# Properties predicted by machine learning for materials that may not exist (not calculations)

With an ML model of a learned potential, we obtain for amorphous AsSe (atomic ratio As:Se = 41:59) a ρ of 4.24 g/cm3.
Calculations on Fe2O(SeO4)2 (C2/m) with ML-HSE06 hybrid DFT yield a high-frequency dielectric constant ε_∞ of 3.58.
With ML-r2SCAN with HSE06's shift, we obtain for amorphous Al₁₆Hf₁₄.₅La₆.₇O₆₂.₉ (remark: a learned potential made the glass; this method failed a lab check) a predicted Tauc optical gap of 5.79 eV.
With ML-r2SCAN meta-GGA, we obtain for BaGa₂O₄ (No. 46) a m_h* of 5.9 m_e.
Calculations on Co3Pd3W (Cm) with ML-r2SCAN meta-GGA yield an E_form of 0.06 eV atom⁻¹.
With ML-r2SCAN, quasi-harmonic to first order, we obtain for Ti₃Zn₂Mg (No. 213) an α_V/3 at 300 K (r2SCAN) of 11.4 10⁻⁶/K.
With ML-HSE06 hybrid DFT, we obtain for amorphous As76Al13La11 oxide (remark: a learned potential made the glass) a predicted electronic band gap taking tail states into account of 4.66 eV.
With ML-HSE06 hybrid DFT, we obtain for the S vacancy in Be₈Si₇Ag₁₄Se₁₄S₁₆ (No. 5) (remark: further charges may be stable) a charge-state transition level (1-/0) referenced to the VBM of 1.97 eV.
Calculations on Crᵢ migration in MgCr₂ (No. 166) (path: the easiest) with ML-r2SCAN on a learned potential's paths yield a migration energy barrier of 0.44 eV.
Calculations on RbBiMo2O8 (P21/c) with ML-r2SCAN meta-GGA yield a bulk modulus B_0 of 37.5 GPa.
Calculations on V₂Ni (No. 136) with ML-r2SCAN meta-GGA yield a plasma energy ħω_p of 2.32 eV.
Calculations on amorphous Si80Ni20 oxynitride with 8% N with ML-r2SCAN meta-GGA (remark: a learned potential made the glass) yield a static dielectric constant ε_0 of 4.96.
Calculations on GaAs/Si0.0625Ge0.9375 on Si0.75Ge0.25(001) with ML-HSE06 + SOC (remark: this method failed a lab check) yield a conduction band offset ΔE_c (positive if lower in GaAs) of 0.00 eV.
With ML-r2SCAN meta-GGA, we obtain for the (101̄) face of Ag₈PbMg₁₆CdAl₆S₃₂ (No. 1) a γ_surf of 0.59 J m⁻².
Calculations on bilayer CuTe2I with ML-r2SCAN+rVV10 (remark: this method failed a lab check) yield a work of separation W_sep of 0.301 J m⁻².
Calculations on C₇H₄OBr₂ (No. 11) with ML-r2SCAN meta-GGA yield a m_h* of 4.1 m_e.